Machine-learning estimates, not calculations

| Compound | Theory | Remark | Work of separation [J/m²] |
|---|---|---|---|
| Fd-3m ZrW2(111)/R-3m AgScO2(0001) interface | surrogate r²SCAN+rVV10 | this method failed a lab check: work of separation | 4.14 |
| Os(0001)–B-terminated TaB2(0001) interface | surrogate r²SCAN+rVV10 | this method has passed no lab check, and failed one on pairs that react | 4.31 |
| Fm-3m VN(100)/F-43m CdS(110) interface | surrogate r²SCAN+rVV10 | this method failed a lab check: work of separation | 0.65 |
| Im-3m Cr(100)/Ia-3 AgSbF6(100) interface | surrogate r²SCAN+rVV10 | this method failed a lab check: work of separation | 3.22 |
| Fm-3m KCl(100)/R-3m RbPrSe2(0001) interface | surrogate r²SCAN+rVV10 | - | 0.23 |
| Fm-3m NiSi2(111)/I41md NbAs(101) interface | surrogate r²SCAN+rVV10 | - | 2.41 |
| P6/mmm ThNi2(0001)/Fm-3m ScSb(100) interface | surrogate r²SCAN+rVV10 | - | 2.4 |
| P4/mmm CoPt(100) on Fm-3m ZrB12(100) | surrogate r²SCAN+rVV10 | - | 4.5 |
| Pm-3m PrB6(111) on Immm Li2PdO2(001) | surrogate r²SCAN+rVV10 | this method failed a lab check: work of separation | 0.81 |
| P4/mmm FePt(001) on Fm-3m Pt(100) | surrogate r²SCAN+rVV10 | - | 6.5 |
| Im-3m Ta(111) on C2/m Ni3Sn4(100) | surrogate r²SCAN+rVV10 | - | 4.5 |
| R-3m PdCoO2(01-12) on Fm-3m Co(110) | surrogate r²SCAN+rVV10 | - | 2.72 |
| P42/mnm TaO2(100)/I4/mmm ZrH2(101) interface | surrogate r²SCAN+rVV10 | - | 1.62 |
| P-3m1 PtSe2(0001)/I41/amd ScVO4(101) interface | surrogate r²SCAN+rVV10 | this method failed a lab check: work of separation | 0.39 |
| P63/mmc Lu(0001)/Immm Sr2PdO3(001) interface | surrogate r²SCAN+rVV10 | this method failed a lab check: work of separation | 1.99 |
| Ba(110) on HfN(110) (rock salt structure) | surrogate r²SCAN+rVV10 | this method has passed no lab check, and failed one on pairs that react | 2.14 |
| Pt(111)–MgWO4(−111) interface | surrogate r²SCAN+rVV10 | this method failed a lab check: a work of adhesion's change between two substrates | 0.9 |
| Pm-3m PrHg(110)/Pm-3m MgAu(110) interface | surrogate r²SCAN+rVV10 | - | 1.73 |
| Pm-3m PdCu3(110)/P63/mmc Dy(0001) interface | surrogate r²SCAN+rVV10 | - | 3.65 |
| V(110)–LiGaO2(010) interface | surrogate r²SCAN+rVV10 | this method failed a lab check: a work of adhesion's change between two substrates | 2.92 |
| P6/mmm LaGa2(0001)/I4/mmm La2O2Te(102) interface | surrogate r²SCAN+rVV10 | this method failed a lab check: work of separation | 1.16 |
| Fm-3m Ag(110)/I-42d CdSnP2(110) interface | surrogate r²SCAN+rVV10 | this method failed a lab check: work of separation | 1.41 |
| P41212 TeO2(101)/P63/m LaBr3(11-20) interface | surrogate r²SCAN+rVV10 | - | 0.2 |
| P63/m Nb3S4(10-10) on Pn-3m SiC2N4(110) | surrogate r²SCAN+rVV10 | this method failed a lab check: work of separation | 0.94 |
| Fm-3m HfN(100)/Cmcm Zr3AlN(001) interface | surrogate r²SCAN+rVV10 | - | 2.64 |
| Fm-3m Au(111)/P63/mmc Zr2InN(0001) interface | surrogate r²SCAN+rVV10 | - | 3.77 |
| Pm-3m YPt3(100)/P63/mmc WSe2(0001) interface | surrogate r²SCAN+rVV10 | this method failed a lab check: work of separation | 1.17 |
| F-43m SiC(100)/F-43m ScNiBi(100) interface | surrogate r²SCAN+rVV10 | - | 3.64 |
| Pm-3m SrHg(100)/C2/m Nb2Se(001) interface | surrogate r²SCAN+rVV10 | - | 1.28 |
| Fddd TiSi2(111)/Cmcm Y3Ge4(001) interface | surrogate r²SCAN+rVV10 | - | 2.02 |
| P63/mmc Re(10-10)/I-42m Cu2CdSnS4(001) interface | surrogate r²SCAN+rVV10 | this method failed a lab check: work of separation | 2.45 |
| Pm-3m CsBr(110)/Pbam PbZrO3(100) interface | surrogate r²SCAN+rVV10 | - | 0.61 |